Estimates for ideal, clean interfaces

According to estimated r2SCAN+rVV10, Pnma SrSnO3(010) on Fd-3m ZnCr2O4(100) has a work of separation of 2.38 J/m².

At the estimated r2SCAN+rVV10 level, the Cu3Au-type NbIr$_{3}$ (100)/B2 HoHg (100) interface shows a work of separation of 4.43 J/m².

According to estimated r2SCAN+rVV10, the hexagonal LaCu$_{2}$ (10$\bar{1}$1)/hexagonal Ti (10$\bar{1}$1) interface has a work of separation of 2.88 J/m².

According to estimated r2SCAN+rVV10, C2/m TaSb2(10-1) on Fm-3m Ir(100) has a work of separation of 3.33 J/m².

According to estimated r2SCAN+rVV10, the orthorhombic Te$_{2}$SO$_{7}$ (010)/cubic NaCl (100) interface has a work of separation of 0.11 J/m².

At the estimated r2SCAN+rVV10 level, the trigonal Co$_{2}$AlSi$_{2}$ (0001)/cubic ZnSe (111)A interface (remark: this method failed a lab check: work of separation) shows a work of separation of 1.01 J/m².

According to estimated r2SCAN+rVV10, P6/mmm SrAg5(10-10) on Pm-3m ScPt3(100) has a work of separation of 2.84 J/m².

According to estimated r2SCAN+rVV10, P63/mmc Ru2B3(10-10) on P63/mmc Cd(10-11) has a work of separation of 2.37 J/m².

At the estimated r2SCAN+rVV10 level, the tetragonal FePt (001)/SiO$_{2}$ (100) (P4$_{1}$2$_{1}$2) interface (remark: this method failed a lab check: work of separation) shows a work of separation of 2.44 J/m².

According to estimated r2SCAN+rVV10, a Ga (010) coating on Si$_{2}$N$_{2}$O (110) (remark: this method failed its lab check) has a work of separation of 1.52 J/m².

At the estimated r2SCAN+rVV10 level, P63/mmc PdTe(10-10) on P4/nmm NaMgAs(101) (remark: this method failed a lab check: work of separation) shows a work of separation of 0.65 J/m².

At the estimated r2SCAN+rVV10 level, the cubic ScB$_{12}$ (111)/rhombohedral Al$_{2}$O$_{3}$ (01$\bar{1}$2) interface (remark: this method failed a lab check: work of separation) shows a work of separation of 1.87 J/m².

At the estimated r2SCAN+rVV10 level, P6/mmm LaZn5(10-10) on P6/mmm MgB2(0001) shows a work of separation of 4.03 J/m².

According to estimated r2SCAN+rVV10, the orthorhombic Mo$_{2}$C (101)/D03 Fe$_{3}$Si (111) interface has a work of separation of 4.85 J/m².

According to estimated r2SCAN+rVV10, the monoclinic As$_{2}$S$_{3}$ (010)/hexagonal Li$_{3}$As (0001) interface has a work of separation of 0.57 J/m².

According to estimated r2SCAN+rVV10, the face-centered cubic Au (110)/P-Ti$_{3}$AlC (100) interface has a work of separation of 3.25 J/m².